## amorphous Sb56Zn24Ga20 oxide
ML-r2SCAN+rVV10 results
remark: a learned potential made the glass
mass density: 5.88 g/cc

## tetragonal Ti$_4$O$_5$(101) on an orthorhombic Sb$_2$Se$_3$(100) substrate
ML-r2SCAN+rVV10 with HSE06 band edges results
remark: this method failed a lab check
n-SBH: 0.50 eV

## SrNiAl (P-6m2)
ML-r2SCAN results
enthalpy of formation: -0.20 eV/atom

## La2MoO6 (P-1), Mo and La on each other's sites, charge: 0
ML-r2SCAN results
energy cost of swapping two nearby atoms: 3.34 eV